{"formula": "CsCl-type PrCd (100)/cubic LuRh2 (100) stack", "xc": "ML-r2SCAN+rVV10", "remark": "this method failed a lab check", "W_sep [J/m2]": 3.35}
{"formula": "CdHg2Te3", "sg": "#5", "xc": "ML-r2SCAN+rVV10", "bulk modulus B [GPa]": 31.8}
{"formula": "N in Cu at 800 K", "xc": "ML-DFT-r2SCAN", "grain-boundary segregation free energy ΔG_seg [eV]": -0.57}
{"formula": "Y3Zr on a-Al2O3", "xc": "ML-DFT-r2SCAN", "remark": "a learned potential made the glass; this method failed a lab check", "EWF [eV]": 3.42}
{"formula": "Sn2Li3Ge3P6", "sg": "#217", "case": "N substituting for P (NP), at the allowed chemical potentials that minimize its formation energy", "xc": "ML-r2SCAN with HSE06 band edges", "remark": "further charges may be stable", "formation energy ΔE_f with the Fermi level at the center of the bandgap [eV]": 1.71}
{"formula": "a-Nb0.6Ta0.4O2.5 in contact with GaN", "xc": "ML-r2SCAN with hybrid band edges", "remark": "a learned potential made the glass; this method failed a lab check", "band offset CBM(Nb0.6Ta0.4O2.5) − CBM(GaN) [eV]": 0.85}
{"formula": "BiScTe3", "sg": "#11", "xc": "ML-DFT-HSE06", "optical dielectric constant": 12.1}
{"formula": "AuAsS4", "sg": "P-1", "case": "As and S on each other's sites, charge: 0", "xc": "ML-r2SCAN+rVV10", "total energy change on exchanging the positions of two nearby atoms [eV]": 2.20}
{"formula": "ZrTiSnC", "sg": "P63mc", "xc": "ML-DFT-r2SCAN", "estimated bandgap energy [eV]": 0.00}
{"formula": "Rh6Al19", "sg": "I41md", "xc": "ML-DFT-r2SCAN", "ω_p [eV]": 2.19}
{"formula": "RbCO2", "sg": "#44", "xc": "ML-DFT-HSE06", "estimated bandgap energy [eV]": 5.20}
{"formula": "bismuth (Bi)", "sg": "#166", "case": "dilute-limit Mo incorporation", "xc": "ML-r2SCAN+rVV10", "solution energy referenced to the solute's elemental chemical potential [eV]": 3.15}
{"formula": "stack with Ra oxide between amorphous SiO2 and amorphous HfO2 at a coverage of 3.6×10¹⁴ cations/cm²", "xc": "ML-DFT-r2SCAN", "remark": "a learned potential made the glass; this method failed a lab check; the HfO2 is largely crystalline", "ΔV_T [V]": -1.120}
{"formula": "ZrCu2Cs2Te4", "sg": "#21", "case": "(010) facet", "xc": "ML-r2SCAN+rVV10", "ionization potential (IP) [eV]": 1.89}
{"formula": "Al2RuRh4Mo3", "sg": "#123", "case": "(103) facet", "xc": "ML-DFT-PBEsol", "E_surf [J/m2]": 2.69}
{"formula": "Al4(P2As6)3", "sg": "C2", "case": "(001) surface, from the bulk band edges", "xc": "ML-r2SCAN+rVV10", "ionization potential (IP) [eV]": 5.20}
{"formula": "Sn8Ni3Co", "sg": "#221", "xc": "ML-r2SCAN, quasi-harmonic to first order", "average linear CTE at 300 K (r2SCAN) [ppm/K]": 14.3}
{"formula": "Ti2KN3", "sg": "#164", "case": "neutral N monovacancy (VN), nitrogen chemical potential at its upper limit", "xc": "ML-DFT-r2SCAN", "formation enthalpy [eV]": 2.40}
{"formula": "La2SiO5 (100) (X1 oxyorthosilicate type)–TiN (001) interface", "xc": "ML-r2SCAN+rVV10", "remark": "this method failed a lab check", "W_sep [J/m2]": 1.11}
{"formula": "Dy2Tb3Se6", "sg": "#12", "xc": "ML-r2SCAN+rVV10", "ω_p [eV]": 4.27}
{"formula": "a-Ti0.94Al0.06O1.2N0.51", "xc": "ML-DFT-r2SCAN", "remark": "a learned potential made the glass", "static dielectric constant": 33.8}
{"formula": "CaSr2Ba3F12", "sg": "#2", "xc": "ML-r2SCAN+U", "formation enthalpy [eV per atom]": -3.92}
{"formula": "In0.0625Al0.375Ga0.5625As/In0.375Ga0.625As0.3125P0.6875 on GaAs(001)", "xc": "ML-HSE06 + SOC", "remark": "this method failed a lab check", "band offset CBM(In0.375Ga0.625As0.3125P0.6875) − CBM(In0.0625Al0.375Ga0.5625As) [eV]": -0.22}
{"formula": "orthorhombic AuSn4 (010)/zinc-blende AlSb (110)", "xc": "ML-r2SCAN+rVV10 with HSE06 band edges", "remark": "this method failed a lab check", "n-type SBH [eV]": 1.09}